Estimates, from a fitted model

# ML-estimated band gap [eV]; ML-estimated formation enthalpy [eV/atom]; ML-estimated thermal conductivity [W/(m K)]; ML-estimated bulk modulus K [GPa]; ML-estimated linear thermal expansion coefficient [10⁻⁶/K]
In$_{3}$Y$_{5}$O$_{12}$ = 4.14, -3.2, 7.7, 160, 8.4
SrAgSbO3 = 2.77, -1.8, 1.2, 49, 13.7
GdYbO$_{3}$ = 4.27, -3.8, 3.7, 150, 8.4
Cu2.35Na0.6SbSe4 = 0.76, -0.34, 1.2, 49, 14.3
Ca$_{3}$SrO$_{3}$ (P6$_{3}$/mmc, #194) = 1.77, -2.7, 4.3, 66, 16.7
Zn$_{0.15}$Cd$_{0.85}$Te = 1.61, -0.52, 2.3, 42, 5.6
YSbS4 = 1.88, -1.1, 1.7, 47, 11.6
Sr$_{3}$Tl$_{2}$(GeS$_{4}$)$_{2}$ = 2.74, -1.3, 0.74, 33, 15.0
Sr8Ni3Mo3Au4O26 = 1.90, -2.1, 1.6, 120, 11.6
NdTaRuO$_{6}$ = 0.92, -2.7, 2.9, 150, 6.4
LiFeP$_{0.03}$As$_{0.97}$ = 0.35, -0.49, 5.4, 60, 19.8
CsPbBr2.87Cl0.13 = 2.37, -1.4, 0.25, 15, 31.0
Ho2HfO5 = 5.32, -3.9, 4.4, 150, 7.6
AlCoI$_{2}$Br$_{3}$ = 3.28, -0.9, 0.9, 12, 23.9
Mo$_{0.98}$Nb$_{0.02}$S$_{2}$ = 1.84, -1.0, 72, 54, 7.9
Ba0.5Zn0.5Sm2S4 = 2.57, -2.2, 0.9, 66, 12.9